| compound | symmetry | case | functional | remark | result |
|---|---|---|---|---|---|
| Ti2SnSi | Cm, monoclinic | - | ML-r²SCAN | - | mean linear thermal expansion at 300 K 10 ppm/K |
| Zr2MgN | Fd-3m | - | ML-r²SCAN | - | phonon-limited resistivity at 300 K 75 μΩ cm |
| As2TeS2(100) | Cm, monoclinic | from the bulk band edges | ML-HSE06 | - | ionization energy 5.4 eV |
| SrTiV2O8 | C2/m | - | ML-r²SCAN | - | mean electron mass 1.4 m_e |
| Cu3NbTe2S2 | Cmm2 | - | ML-r²SCAN and r²SCAN+rVV10 | - | static permittivity 8 |
| TaZrGe4 | Fd-3m, cubic | - | ML-r²SCAN | - | plasma frequency 4.5 eV |
| NaAgMgF4 | Imma, orthorhombic | - | ML-r²SCAN | - | electronic permittivity 2.2 |
| SrCaCu2O5 | P4/mmm, tetragonal | - | ML-r²SCAN | - | energy of formation -1.8 eV/atom |
| BiTiOx glass (Bi:Ti = 89:11) | - | - | ML-r²SCAN with HSE06's shift | a learned potential made the glass; this method failed a lab check | estimated Tauc gap 3.1 eV |
| MnRu5 | Cm | - | ML-r²SCAN | - | energy of formation 0.0 eV/atom |
| Ti3Al5Si2Mo | P-3, trigonal | - | ML-r²SCAN | - | shear modulus 83 GPa |
| Al3Ga3F22 | C2/c, monoclinic | - | ML-r²SCAN | - | bulk modulus 46 GPa |